Machine-learning estimates, not calculations

| Formula | Functional | Work of separation [J/m²] |
|---|---|---|
| YNi₂(111)/TbHg(100) interface | ML-r²SCAN+rVV10 | 3.08 |
| TaRuSb(110)/TmNiSb(110) interface | ML-r²SCAN+rVV10 | 3.68 |
| Cmcm CaTi2O4(010) on P63/mmc Tl(0001) | ML-r²SCAN+rVV10 | 1.15 |
| RuAl(110)/TiTc(110) interface | ML-r²SCAN+rVV10 | 5.61 |